Estimates for ideal, clean interfaces

Formula, Functional, Ideal work of separation [J m-2]
CaAl4O7(100) with a Na3Sb(0001) overlayer, ML-predicted r2SCAN+rVV10, 1